Properties predicted by machine learning for known or invented materials.

Task: estimate the ML-r2SCAN meta-GGA result for F4IPSrZn (#129) (300 K).
Answer: lattice thermal conductivity without isotope scattering 1.76 W/(m·K)

Q: What does ML-r²SCAN+rVV10 give for amorphous Mg30Sb41Se29 (remark: a learned potential made the glass)?
A: The density ρ is 4.81 g/cc.

Q: What does ML-r2SCAN meta-GGA give for Y4Sb3Te (Pmmm)?
A: The estimated band gap E_g is 0.00 eV.

Task: estimate the ML-r²SCAN with HSE06 band edges result for the AlN(10-10)/NbNi3 interface (remark: this method failed a lab check).
Answer: barrier height Φ_Bn 2.83 eV

Task: estimate the ML-r²SCAN+D3 result for amorphous Ga10Se54Si13Te23 (remark: a learned potential made the glass).
Answer: formation energy per atom -0.25 eV/atom

Task: estimate the ML model of the study of a defect (r²SCAN+rVV10, against HSE06's band edges) result for S on O's site in BiCoC3O3 (I41/amd) (remark: further charges may be stable).
Answer: formation energy of the defect with the Fermi level at mid-gap, under growth conditions that favour it 1.28 eV

Q: What does ML-r2SCAN meta-GGA give for GaInN2Se2Zn2 (#25) (300 K)?
A: The lattice thermal conductivity without isotope scattering is 18.1 W/(m·K).

Q: What does ML-r2SCAN meta-GGA give for the (110) surface of Ag8Mg16InAl7Te32 (I-42m)?
A: The specific surface energy is 0.37 J/m2.

Task: estimate the ML-r2SCAN meta-GGA result for C5H3BrO2 (Pna21).
Answer: average lattice thermal conductivity κ_L at room temperature without isotope scattering (Boltzmann transport equation, r2SCAN) 1.39 W/(m·K)

Q: What does an ML model of the study of adsorption in HSE06+D4 (starting from r²SCAN's structures) give for a C2GeHf4(130) slab (#63)?
A: The adsorption energy E_ads of NH3 calculated using HSE06 with the D4 dispersion correction is -1.63 eV.

Q: What does ML-r²SCAN+rVV10 give for single-layer SnSe2 contacted by In(001)?
A: The rigid work of separation is 1.26 J/m2.

Task: estimate the ML-r2SCAN meta-GGA result for Dy2Tb3Te6 (#12).
Answer: room-temperature resistivity 39.5 μΩ cm

Task: estimate the ML-r²SCAN+rVV10 with HSE06 band edges result for Fm-3m Mg2Sn(110) on R-3m AgScO2(01-12).
Answer: valence band offset of Mg2Sn with respect to AgScO2 2.86 eV

Task: estimate the ML-r²SCAN+rVV10 result for 2L-NbIrTe4 (remark: this method failed a lab check).
Answer: reversible work of separation per unit interface area 0.364 J/m2

Task: estimate the ML-r2SCAN meta-GGA result for Au9Bi2Sr (#10).
Answer: formation energy per atom -0.19 eV/atom

Q: What does ML-r2SCAN meta-GGA give for LaPdPt2Sb4Zr2 (#9)?
A: The shear elastic modulus is 46.8 GPa.